# Predictions of a model fitted to DFT for materials that may not exist (not first-principles results)

ML-r2SCAN+U run on manganese titanium vanadium oxide (MnTiV4O14) [C2/m], (130)-oriented surface finished: E_vac − E_VBM = 8.16 eV
ML-r²SCAN run on Cs3Cd4Si6Rh2Se20 [C2/c], (110)-oriented surface finished: E_vac − E_VBM = 4.43 eV
ML-r²SCAN run on Ra3HfSn2O9 [P-3m1], (0001) surface finished: E_vac − E_VBM = 4.38 eV
ML-r²SCAN run on PbHg16Se7S16 [C2], (10-1)-oriented surface finished: E_vac − E_VBM = 5.64 eV
ML-r²SCAN run on GdLuSiO5 [P21/c], (111)-oriented surface finished: E_vac − E_VBM = 6.33 eV
ML-r²SCAN run on CsCl-type barium telluride, (100)-oriented surface finished: E_vac − E_VBM = 5.58 eV
ML-r²SCAN run on CaCdBe(SO4)F4 [Amm2], (010)-oriented surface finished: E_vac − E_VBM = 8.14 eV
ML-r²SCAN run on calcium phosphide [R-3c], (01-12)-oriented surface finished: E_vac − E_VBM = 3.97 eV
ML-r2SCAN+rVV10 run on calcium cerium neptunium nitride (Ca3Ce2NpN6) [C2/m], (112)-oriented surface finished: E_vac − E_VBM = 2.73 eV
ML-r²SCAN run on PbPtO3 [P4mm], (210) surface finished: E_vac − E_VBM = 5.34 eV
ML-r²SCAN run on CaYO(GaO3) [Pnma], (210) surface finished: E_vac − E_VBM = 5.85 eV
ML-r²SCAN run on LuAP [Imma], (211)-oriented surface finished: E_vac − E_VBM = 6.69 eV